Estimated by a model fitted to DFT

Calculations on tetragonal V8N(100) with a monoclinic CuAl(001) overlayer with ML-r2SCAN+rVV10 yield a work per unit area to separate the interface into two free surfaces of 3.94 J/m2.
With ML-r2SCAN+rVV10, we obtain for Fd-3m NdMg2(110) on P-4m2 AlInAs2(100) [zincblende (110)] (remark: this method failed a lab check: work of separation) a work per unit area to separate the interface into two free surfaces of 1.89 J/m2.
With ML-r2SCAN+rVV10, we obtain for PbFCl-type CaHBr(001) with a fcc Cu(111) overlayer (remark: this method failed a lab check: work of separation) a work per unit area to separate the interface into two free surfaces of 0.31 J/m2.
With ML-r2SCAN+rVV10, we obtain for Pm-3m BaNbO3(100) on Cmce CoGe2(111) a work per unit area to separate the interface into two free surfaces of 1.38 J/m2.
Calculations on P6/mmm ScB2(0001) on I4/mmm Pr2O2Te(103) with ML-r2SCAN+rVV10 (remark: this method failed a lab check: work of separation) yield a work per unit area to separate the interface into two free surfaces of 1.99 J/m2.
Calculations on orthorhombic GeSe(100) with an orthorhombic FeAl6(001) overlayer with ML-r2SCAN+rVV10 (remark: this method failed a lab check: work of separation) yield a work per unit area to separate the interface into two free surfaces of 1.37 J/m2.
With ML-r2SCAN+rVV10, we obtain for fluorite CaF2(111) with a L21 Co2FeAl(100) overlayer (remark: this method failed a lab check: work of separation) a work per unit area to separate the interface into two free surfaces of 0.72 J/m2.
Calculations on bcc Nb(111) with a fcc Pt(100) overlayer with ML-r2SCAN+rVV10 yield a work per unit area to separate the interface into two free surfaces of 6.29 J/m2.
Calculations on Fm-3m Pt(110) on I-42d CuAlTe2(110) with ML-r2SCAN+rVV10 (remark: this method failed a lab check: work of separation) yield a work per unit area to separate the interface into two free surfaces of 2.54 J/m2.
With ML-r2SCAN+rVV10, we obtain for tetragonal PtS(101) with an orthorhombic Rb2Se3(010) overlayer a work per unit area to separate the interface into two free surfaces of 0.6 J/m2.
Calculations on tetragonal NiSi3P4(102) with a HfO2(010) (Pbca) overlayer with ML-r2SCAN+rVV10 yield a work per unit area to separate the interface into two free surfaces of 1.73 J/m2.
Calculations on P41212 Ti5Si4(001) on Fm-3m Ni(100) with ML-r2SCAN+rVV10 yield a work per unit area to separate the interface into two free surfaces of 4.48 J/m2.
With ML-r2SCAN+rVV10, we obtain for Pnnm Zr2Se(110) on Pnma HfSi(001) a work per unit area to separate the interface into two free surfaces of 2.89 J/m2.
Calculations on C15 LuIr2(111) with a cubic YSb(100) overlayer with ML-r2SCAN+rVV10 yield a work per unit area to separate the interface into two free surfaces of 2.62 J/m2.
With ML-r2SCAN+rVV10, we obtain for scheelite CaWO4(001) with an orthorhombic Nb5B6(010) overlayer (remark: this method failed a lab check: work of separation) a work per unit area to separate the interface into two free surfaces of 1.85 J/m2.
With ML-r2SCAN+rVV10, we obtain for α-Ti3SiC2(10-12) with a NaCl-type ThGe(100) overlayer a work per unit area to separate the interface into two free surfaces of 2.36 J/m2.
With ML-r2SCAN+rVV10, we obtain for hexagonal Sc5Si3(0001) with a fcc Ag(111) overlayer a work per unit area to separate the interface into two free surfaces of 2.22 J/m2.
With ML-r2SCAN+rVV10, we obtain for Pnma PdSi(101) on Pnma Sr2Ge(001) (remark: this method failed a lab check: work of separation) a work per unit area to separate the interface into two free surfaces of 1.67 J/m2.
With ML-r2SCAN+rVV10, we obtain for tetragonal BiOF(001) with an orthorhombic RuAs2(101) overlayer a work per unit area to separate the interface into two free surfaces of 0.45 J/m2.
With ML-r2SCAN+rVV10, we obtain for orthorhombic Co2Si(001) with a hexagonal LaCu2(0001) overlayer a work per unit area to separate the interface into two free surfaces of 3.26 J/m2.
Calculations on orthorhombic ZrSi(010) with a cubic LuS(100) overlayer with ML-r2SCAN+rVV10 yield a work per unit area to separate the interface into two free surfaces of 2.1 J/m2.
With ML-r2SCAN+rVV10, we obtain for cubic Si(110) with a tetragonal TiAl(101) overlayer (remark: this method failed a lab check: work of separation) a work per unit area to separate the interface into two free surfaces of 2.97 J/m2.
With ML-r2SCAN+rVV10, we obtain for L12 VRh3(110) with a rhombohedral B13C2(01-12) overlayer a work per unit area to separate the interface into two free surfaces of 4.74 J/m2.
Calculations on Fm-3m La(100) on P-3m1 HfS2(0001) with ML-r2SCAN+rVV10 (remark: this method failed a lab check: work of separation) yield a work per unit area to separate the interface into two free surfaces of 2.01 J/m2.
With ML-r2SCAN+rVV10, we obtain for F-43m NiMnSb(110) on I41/amd Sn(100) a work per unit area to separate the interface into two free surfaces of 1.49 J/m2.
Calculations on hexagonal TaB2(10-11) with a TiSi2(010) (Fddd) overlayer with ML-r2SCAN+rVV10 yield a work per unit area to separate the interface into two free surfaces of 2.67 J/m2.
Calculations on Pm-3m Ni3Si(110) on Fd-3m MgRh2O4(110) with ML-r2SCAN+rVV10 (remark: this method failed a lab check: work of separation) yield a work per unit area to separate the interface into two free surfaces of 3.74 J/m2.
Calculations on rhombohedral Bi2Te3(0001) with a rhombohedral CdCl2(0001) overlayer with ML-r2SCAN+rVV10 yield a work per unit area to separate the interface into two free surfaces of 0.19 J/m2.
Calculations on P21/c Pt5Se4(001) on Fm-3m Ir(110) with ML-r2SCAN+rVV10 yield a work per unit area to separate the interface into two free surfaces of 2.81 J/m2.
Calculations on Mg(0001) on a VN(001) substrate with ML-r2SCAN+rVV10 (remark: this method has passed no lab check, and failed one on pairs that react) yield a reversible work per unit area to separate the interface into two free surfaces of 1.5 J/m2.
Calculations on antiperovskite Sr3BiN(110) with a hexagonal Pd2Ge(10-10) overlayer with ML-r2SCAN+rVV10 (remark: this method failed a lab check: work of separation) yield a work per unit area to separate the interface into two free surfaces of 1.46 J/m2.
With ML-r2SCAN+rVV10, we obtain for orthorhombic NbB(111) with a bcc Na(110) overlayer a work per unit area to separate the interface into two free surfaces of 1.35 J/m2.